Rough figures, taken from calculations and perturbed at random

Calculations on the complex formed by nitrogen at the oxygen position and carbon at the oxygen position (NO–CO) in alpha-quartz SiO2 [P3221] with approximate HSE06 yield a binding energy (positive if they attract) (C_O(0) + N_O(0) → C_O–N_O(0)) of 2.68 eV.

With approximate HSE06, we obtain for the complex formed by iron at the gallium position and boron at the gallium position (FeGa–BGa) in alpha-GaN a binding energy (positive if they attract) (B_Ga(0) + Fe_Ga(-1) → B_Ga–Fe_Ga(-1)) of 0.44 eV.

Calculations on the complex formed by a hydrogen interstitial defect and tin at the hafnium position (H_{i}–Sn_{Hf}) in baddeleyite-type HfO2 with approximate HSE06 yield a binding energy (positive if they attract) (between neutral defects) of 1.1 eV.

With approximate HSE06, we obtain for the complex formed by a hydrogen interstitial defect and titanium at the hafnium position (H_{i}–Ti_{Hf}) in ZrHfO4 [Pc] (an ordered alloy) a binding energy (positive if they attract) (Ti_Hf(-1) + H_i(-1) → Ti_Hf–H_i(-2)) of -0.49 eV.

Calculations on the complex formed by oxygen at the carbon position and oxygen at the carbon position (OC–OC) in 4H-SiC with approximate HSE06 yield a binding energy (positive if they attract) (between neutral defects) of 1.61 eV.

With approximate HSE06, we obtain for S on Si's site next to Sn on Si's site in diamond cubic Si [Fd-3m] a binding energy (positive if they attract) (Fermi level at mid-gap) of 0.12 eV.

Calculations on La on Zr's site next to Sr on Zr's site in monoclinic ZrO2 [P21/c] with approximate HSE06 yield a binding energy (positive if they attract) (Fermi level at the conduction band's bottom) of 0.03 eV.

Calculations on F on O's site next to Mg on Ga's site in beta-Ga2O3 [C2/m] with approximate HSE06 yield a binding energy (positive if they attract) (F_O(+1) + Mg_Ga(0) → F_O–Mg_Ga(+1)) of 0.43 eV.